Output of a DFT surrogate for materials that may not exist

Q: What does ML-DFT (r2SCAN) give for the (001) surface of Sc42Cu19Si2Rh7 [C2/m]?
A: The surface energy is 1.43 J/m².

Q: What does ML-DFT (r2SCAN) give for the (103) surface of KMgP [P4/nmm]?
A: The surface energy is 0.52 J/m².